Estimates only: a machine-learned model predicted what each named method would give, and no value below is a calculation or measurement. Some random noise has been added.

If surrogate r2SCAN+rVV10 is used for the Cu(001)/Pd$_{2}$Si(11-21) interface after the addition of 0.88 ML of H (remark: this method has passed no lab check, and failed one on pairs that react), the resulting work of separation is 1.7 J m⁻².
For the pair binding energy (energy cost of separating the pair) for neutral pair from neutral constituents for the Fe_Ga-Ta_i associate in beta-Ga2O3 (No. 12), the surrogate HSE value is 2.7 eV.
For a system consisting of α-cristobalite-structured SiO$_{2}$(101) covered first with C at a dose of 7.3e14 cm^-2 and then with Ru(0001) (remark: not checked against measurements), the surrogate r²SCAN relaxed film-substrate work of separation is about 0.0 J m⁻².
Within surrogate r²SCAN, the relaxed work of separation for Rh(111) deposited over a sheet density of 2.6e14 Cl atoms per cm² on rutile-structured TiO$_{2}$(110) (remark: not checked against measurements) comes to about 0.3 J m⁻².
The table lists the surrogate HSE binding energy for neutral defects (energy released on pairing) for the (W_Ge + Mo_Ge) complex in tetragonal germanium dioxide as 1.4 eV.
